About these data: all values are estimated by a machine-learned model of the named method and are neither calculated nor measured. Some random noise has been added.

For the impurity-modified work of separation for the Nb(110)-on-A-type sesquioxide-type La2O3(0001) interface carrying 3.2 atoms of Mn per square nanometre (remark: this method failed a lab check: a work of adhesion's change between two substrates), the ML-estimated r2SCAN+rVV10 value is about 1.8 J/m².
For the neutral-pair binding energy of a complex of the Zr_i defect and one N atom in place of a host As atom at nearest-neighbour separation in AlAs, ML-estimated HSE06 yields about 0.61 eV.
The association energy (energy released on pairing, with all species neutral) that ML-estimated HSE06 assigns to an interstitial Zn atom adjacent to interstitial Ag in Sc2O3 (Ia-3) is 0.0 eV.
The table lists the ML-estimated HSE06 binding energy (drop in energy from two distant neutral defects to one neutral pair) for a complex of substitutional Ge on the Ce site and Hf occupying one Ce site at nearest-neighbour separation in fluorite CeO2 as 0.86 eV.
The ML-estimated r2SCAN result for the minimum segregation energy (interface minus semiconductor interior, at the most favourable site) of Na at an interstitial site placed at the ZrGe2-on-SiGe(110) interface (remark: an idealized interface) is -1.8 eV.
For a system consisting of a pair of adjacent defects in SiGe comprising one Pt atom in an interstitial position and a single Li atom replacing Ge, the ML-estimated HSE06 complex binding energy (sum of the two neutral formation energies minus that of the neutral pair) is 4.3 eV.
We consider the Nb interstitial next to one Se atom in place of a host O atom in Ga2O3, for which the ML-estimated HSE06 neutral-pair binding energy is about -0.88 eV.
In the case of the Li_i defect trapped by a vacant site bordered by four As in substitutional positions in Ge, the interstitial detachment energy (cost of moving the added interstitial far from the cluster, all species neutral) from ML-estimated HSE06 is 2.2 eV.
Applied to substitutional Be located at the Si(111)/Pt2Ge (Fe2P type) boundary (remark: an idealized interface), ML-estimated r2SCAN gives the segregation energy (dopant energy at the best interface site minus that inside the semiconductor) as about -1.8 eV.
Method: ML-estimated HSE06; property: defect-pair binding energy; structure: B substituting for Ti paired with a single In atom replacing Sr at nearest-neighbour distance in SrTiO3 (remark: all defects neutral); value: 3.46 eV.
The short answer is that the ML-estimated HSE06 defect-pair binding energy for a defect pair in La2O3 (P-3m1) with the F_O substitutional defect next to a single Co interstitial (remark: all defects neutral) is -0.1 eV.
With exchange and correlation described by ML-estimated r2SCAN, the interface segregation energy for Ti at an interstitial site at the boundary between SiGe(001) and a film of Zn (remark: an idealized interface) is -1.4 eV.
The predicted segregation energy (minimum dopant energy over interface sites minus its energy within the semiconductor) for interstitial Ta at the boundary between Ge(001) and a film of CaGe (remark: an idealized interface), using ML-estimated r2SCAN, is -1.21 eV.
For an extra H atom between lattice sites at the interface of Gd3Si5 on Si(110) (remark: an idealized interface), the energy of segregation (dopant at the optimal interface site minus dopant in the semiconductor) at the ML-estimated r2SCAN level of theory is about -1.57 eV.
Modelling a single Co adatom paired with Ca on the Mo sublattice at nearest-neighbour distance in monolayer MoS2 with ML-estimated HSE06, one finds that the neutral-pair binding energy is about 2.0 eV.
